Estimates for ideal, clean interfaces

compound  method  remark  work of separation per unit area [J/m^2]
TiO (20-1) grown on TaNi3 (010)  surrogate r²SCAN+rVV10  -  3.4
Be (0001) grown on BaZnF4 (110)  surrogate r²SCAN+rVV10  this method failed a lab check: work of separation  0.78